This document contains no calculations or measurements, only machine-learned estimates of what each named method would give. Some random noise has been added.

Applied to the Ni interstitial adjacent to Zr substituting for Ga in In0.5Ga0.5As, with In and Ga in alternate (001) planes (the real alloy is mostly random) (remark: all defects neutral), ML-predicted HSE06 gives the binding energy as 0.6 eV.
The predicted relaxed work of adhesion for Ni(111) on wurtzite-type AlN(10-10) with 0.50 ML of F where the two meet (remark: not checked against measurements), using ML-predicted r2SCAN, is 1.7 J/m².
For a system consisting of the vacancy-dopant cluster Ga3V in germanium with one O atom in an interstitial position attached, the ML-predicted HSE06 interstitial binding energy (relative to the existing neutral cluster and a distant neutral interstitial, positive if bound) is about 3.1 eV.
The ML-predicted HSE06 number for the pair binding energy (neutral charge states, negative if unbound) of In occupying one Ge site in the first coordination shell of an interstitial Cu atom in SiGe, ordered as zinc blende (the real alloy is random) is about 1.1 eV.
Applied to Ru(0001) in contact with molybdite-type MoO3(100) across an interface containing 1.2e15 atoms/cm² of S (remark: not checked against measurements), ML-predicted r2SCAN gives the work of separation after relaxation as 0.0 J/m².
The ML-predicted r2SCAN+rVV10 value of the relaxed separation work for the Pd(111)-on-Si3N4(10-10) (β-silicon nitride structure) interface carrying B at 4.5 atoms per nm² (remark: this method failed its lab check) is about 3.4 J/m2.
